Machine-learning estimates, not calculations

Task: estimate the ML-r²SCAN+rVV10 result for Pm-3m Ti3AlN(110) on Fm-3m ThSe(100).
Answer: interface separation energy 2.2 J/m^2

Q: What does ML-r²SCAN+rVV10 give for P63/mmc Ti(0001) on P-6m2 TaN(11-20)?
A: The interface separation energy is 5.1 J/m^2.

Q: What does ML-r²SCAN+rVV10 give for orthorhombic PbCl2(001) covered by hexagonal BaAgP(10-12)?
A: The interface separation energy is 0.7 J/m^2.

Task: estimate the ML-r²SCAN+rVV10 result for tetragonal ZnGeAs2(110) covered by orthorhombic SrSn(010) (remark: this method failed a lab check: work of separation).
Answer: interface separation energy 1 J/m^2

Task: estimate the ML-r²SCAN+rVV10 result for Pm-3m NiAl(110) on I4/mmm ZrH2(112).
Answer: interface separation energy 2.4 J/m^2

Q: What does ML-r²SCAN+rVV10 give for tetragonal MoO2(100) covered by CsCl-type PrMg(100)?
A: The interface separation energy is 3.3 J/m^2.

Task: estimate the ML-r²SCAN+rVV10 result for rhombohedral YI3(0001) covered by trigonal HfSe2(0001).
Answer: interface separation energy 0.2 J/m^2

Q: What does ML-r²SCAN+rVV10 give for cubic BaTe(100) covered by t-ZrO2(100)?
A: The interface separation energy is 0.5 J/m^2.

Q: What does ML-r²SCAN+rVV10 give for orthorhombic HfSi(210) covered by tetragonal FeNi(100)?
A: The interface separation energy is 3.4 J/m^2.

Q: What does ML-r²SCAN+rVV10 give for rhombohedral Ca2AsI(0001) covered by cubic ZnS(111)B?
A: The interface separation energy is 0.2 J/m^2.

Task: estimate the ML-r²SCAN+rVV10 result for Fm-3m Ag(100) on I4/mmm RbAgO(110) (remark: this method failed a lab check: work of separation).
Answer: interface separation energy 0.6 J/m^2

Task: estimate the ML-r²SCAN+rVV10 result for cubic ZnS(110) covered by rhombohedral AgScO2(0001).
Answer: interface separation energy 0.9 J/m^2

Q: What does ML-r²SCAN+rVV10 give for tetragonal AgAlSe2(101) covered by cubic SrTl(110) (remark: this method failed a lab check: work of separation)?
A: The interface separation energy is 1.1 J/m^2.

Task: estimate the ML-r²SCAN+rVV10 result for rhombohedral Bi2Se3(0001) covered by hexagonal BN(0001).
Answer: interface separation energy 0.3 J/m^2

Q: What does ML-r²SCAN+rVV10 give for cubic LaPt2(111) covered by tetragonal CoPt(100)?
A: The interface separation energy is 3.7 J/m^2.

Q: What does ML-r²SCAN+rVV10 give for wolframite-type InNbO4(010) covered by monoclinic Lu2WO6(001)?
A: The interface separation energy is 1.8 J/m^2.